# Output of a DFT surrogate for known or invented materials (not first-principles results)

[ML-DFT-r2SCAN] Sc2InRh (P63/mmc): resistivity at 300 K = 46 μΩ cm
[ML-DFT-r2SCAN] Ti4VMn5 (Pmm2): resistivity at 300 K = 27 μΩ cm
[ML-DFT-r2SCAN] HoPtGe (Pnma): resistivity at 300 K = 34 μΩ cm
[ML-DFT-PBEsol] FeAg5 (I4/mcm): resistivity at 300 K = 6 μΩ cm
[ML-DFT-PBEsol] Y3Se2Ba2 (C2/m): resistivity at 300 K = 117 μΩ cm
[ML-PBEsol with spin–orbit coupling] ZrOs2 (Fd-3m): resistivity at 300 K = 135 μΩ cm
[ML-DFT-r2SCAN] HfTi5In7 (Imm2): resistivity at 300 K = 100 μΩ cm
[ML-DFT-r2SCAN] ScZnGe (Pnma): resistivity at 300 K = 37 μΩ cm
[ML-DFT-r2SCAN] BaPtAg2 (R3m): resistivity at 300 K = 13 μΩ cm
[ML-DFT-r2SCAN] Nb5Si3B (P63/mcm): resistivity at 300 K = 38 μΩ cm
[ML-DFT-r2SCAN] TiTcMnSi (F-43m): resistivity at 300 K = 63 μΩ cm
[ML-DFT-r2SCAN] Th2Sc7NbN8 (C2/m): resistivity at 300 K = 47 μΩ cm
[ML-DFT-r2SCAN] Ti3GeN2 (P63/mmc): resistivity at 300 K = 41 μΩ cm
[ML-DFT-r2SCAN] IrIn2 (Pbcm): resistivity at 300 K = 21 μΩ cm
[ML-PBEsol with spin–orbit coupling] MnMoW5 (R-3m): resistivity at 300 K = 18 μΩ cm
[ML-DFT-r2SCAN] Sc3Pb2N2 (R-3m): resistivity at 300 K = 25 μΩ cm